Approximate values from a learned model:

At the ML-r2SCAN+rVV10 level, B4O3N2 [P1] shows a cohesive energy of 6.91 eV/atom.

At the ML-DFT (r2SCAN) level, KAlGeTe₄ [I4̄] shows a cohesive energy of 3.01 eV/atom.

At the ML-r2SCAN+rVV10 level, Ag₂VNbTe₅ (silver vanadium niobium telluride) [P1̄] shows a cohesive energy of 3.72 eV/atom.

At the ML-DFT (r2SCAN) level, Cu₂ZrSeS₂ [C2/m] shows a cohesive energy of 4.62 eV/atom.